Approximate values from a learned model for materials that may not exist:

| Compound | Functional | Remark | Electron tunneling barrier [eV] |
|---|---|---|---|
| a-Ta₀.₈Zr₀.₂S₂.₄/GaN | ML-r2SCAN with hybrid band edges | a learned potential made the glass; this method failed a lab check | 0.82 |
| a-Si₀.₈Nb₀.₂O₁.₂₈N₀.₅₅/GaN | ML-r2SCAN with hybrid band edges | a learned potential made the glass; this method failed a lab check | 1.82 |
| a-In₀.₆Ta₀.₄O₁.₉/single-layer MoTe₂ | ML-r2SCAN with hybrid band edges | a learned potential made the glass; this method failed a lab check | -0.12 |
| amorphous La0.6Pr0.4O1.09N0.27 on GaN | ML-r2SCAN with hybrid band edges | a learned potential made the glass; this method failed a lab check; 4f levels left out | 0.76 |